# A fitted model's guesses for possibly hypothetical materials (not calculations)

ML-r2SCAN run on Au2ZnSiTe2Se2 in P-1 finished: conduction-band effective mass = 0.37 m₀
ML-r2SCAN run on Gd2O2(TiO4) in I-42m finished: conduction-band effective mass = 4.0 m₀
ML-r2SCAN+rVV10 run on HfP2Se6 in R3 finished: conduction-band effective mass = 1.52 m₀
ML-r2SCAN+rVV10 run on C15H11BrO3S in P-1 finished: conduction-band effective mass = 7.3 m₀
ML-r2SCAN+rVV10 run on RbMgBr3 (rubidium magnesium bromide) in P63/mmc finished: conduction-band effective mass = 0.32 m₀
ML-r2SCAN run on AgAlGeO4 in I-4 finished: conduction-band effective mass = 0.41 m₀
ML-r2SCAN+rVV10 run on C18H15F2NO2 in Pc finished: conduction-band effective mass = 7.2 m₀
ML-r2SCAN+rVV10 run on Tl3Pb2PaSe6 (thallium lead protactinium selenide) in C2/m finished: conduction-band effective mass = 12.0 m₀
ML-r2SCAN run on NaNdF4 (sodium neodymium fluoride) in P3 finished: conduction-band effective mass = 1.81 m₀
ML-r2SCAN+U run on CuPbTiO6 in P42nm finished: conduction-band effective mass = 2.61 m₀
ML-r2SCAN+rVV10 run on Cs3RbO2 in P-4m2 finished: conduction-band effective mass = 0.43 m₀
ML-r2SCAN run on MgGa2SnO6 (magnesium gallium tin oxide) in P-1 finished: conduction-band effective mass = 0.31 m₀
ML-r2SCAN run on KBa4B3N6 in Im-3m finished: conduction-band effective mass = 0.54 m₀
ML-r2SCAN+rVV10 run on CsNaCl6 (cesium sodium chloride) in P2/m finished: conduction-band effective mass = 2.12 m₀
ML-r2SCAN+rVV10 run on KBiTiO4 (potassium bismuth titanium oxide) in R-3c finished: conduction-band effective mass = 1.53 m₀
ML-r2SCAN+U run on LiCa2Mg12Ni4AlO20 in Cm finished: conduction-band effective mass = 7.0 m₀
ML-r2SCAN+U+rVV10 run on CsHgCdCl6 (cesium mercury cadmium chloride) in C2 finished: conduction-band effective mass = 18.7 m₀
ML-r2SCAN+U run on Ac2Be2Cu2NiRuO12 in P-1 finished: conduction-band effective mass = 2.51 m₀
ML-r2SCAN+rVV10 run on RbSrF3 (rubidium strontium fluoride) in Pnma finished: conduction-band effective mass = 0.52 m₀
ML-r2SCAN+U+rVV10 run on Cs2CoCl4 (cesium cobalt chloride) in Pnma finished: conduction-band effective mass = 29 m₀
ML-r2SCAN run on K3ZrAs6H15O26 in P-1 finished: conduction-band effective mass = 0.65 m₀
ML-r2SCAN, without spin-orbit coupling, over all directions run on CaPbCu2SnTe4 in F222 finished: conduction-band effective mass = 0.262 m₀
ML-r2SCAN run on Ra3Co2H12 in P-3m1 finished: conduction-band effective mass = 1.29 m₀
ML-r2SCAN run on BaHg3F8 in Pm-3m finished: conduction-band effective mass = 0.45 m₀
ML-r2SCAN run on K4Sr2La4Sc2O13 in R-3m finished: conduction-band effective mass = 0.98 m₀
ML-r2SCAN run on B3Rh2SF19 in P21/m finished: conduction-band effective mass = 32 m₀
ML-r2SCAN run on Ba2LiInO4 in P4/mmm finished: conduction-band effective mass = 0.43 m₀
ML-r2SCAN+U+rVV10 run on Tl2UI2Br4 in R-3 finished: conduction-band effective mass = 12.1 m₀
ML-r2SCAN run on KDy(MoO4)2·H2O in P21/c finished: conduction-band effective mass = 5.9 m₀
ML-r2SCAN+rVV10 run on Tl2BaCeS4 (thallium barium cerium sulfide) in P2/m finished: conduction-band effective mass = 20.3 m₀
ML-r2SCAN+rVV10 run on Sr3Te2Br2 in R-3m finished: conduction-band effective mass = 0.53 m₀
ML-r2SCAN run on VO2F in Pcca finished: conduction-band effective mass = 2.30 m₀